Calculated results with some random noise added

| Compound | Space group | Case | Functional | Result |
|---|---|---|---|---|
| monoclinic ZrO2 | P21/c | Y-on-Zr substitution paired with substitutional C on the O site at nearest-neighbour distance | approximate HSE06 | binding energy (positive if they attract) (Fermi level at the conduction band's bottom) -0.88 eV |
| HfZrO4 | Pc | nearest-neighbor pair of a missing oxygen atom and an yttrium atom occupying a hafnium site, an ordered alloy | approximate HSE06 | binding energy (attraction positive) for Y_Hf(-1) + v_O(0) → Y_Hf–v_O(-1) 0.06 eV |